Machine-learning estimates for real and hypothetical materials (not calculations).

orthorhombic Sc₂ZnNiPdRh (space group Fddd) was studied in ML-DFT (r2SCAN), where its G equals 38.5 GPa. Within ML-DFT (r2SCAN), BaMgGe (space group P4/nmm) is found to have a G of 24.9 GPa. Within ML-r²SCAN+rVV10, rhombohedral Sr₂PtZn (space group R3m) is found to have a G of 10.9 GPa. monoclinic Ba₂Pt₆InGe (space group C2/m) was studied in ML-DFT (r2SCAN), where its G equals 29.5 GPa. HfTa11Cr2Fe14 (space group Fm-3m) was studied in ML-DFT (r2SCAN), where its G equals 90 GPa. HfNF (space group P4/nmm) was studied in ML-DFT (r2SCAN), where its G equals 85 GPa. cubic Zr₃VC₂ (space group P4̄3n) was studied in ML-DFT (r2SCAN), where its G equals 84 GPa. Within ML-DFT (r2SCAN), orthorhombic Zr₂Ti₉Be₃Te₃O (space group Pmmm) is found to have a G of 72 GPa. orthorhombic Lu₂Al₅Sn₁₅Ir₄ (space group Cmcm) was studied in ML-DFT (r2SCAN), where its G equals 46.5 GPa. Within ML-DFT (r2SCAN), tetragonal NiCuAs (space group P4/nmm) is found to have a G of 33.8 GPa. Within ML-DFT (r2SCAN), monoclinic CaMnB₂O₆ (space group C2/c) is found to have a G of 91 GPa. Within ML-DFT-PBEsol, cubic SiAg₃Sb₂Ir₆ (space group Fm3̄m) is found to have a G of 61 GPa.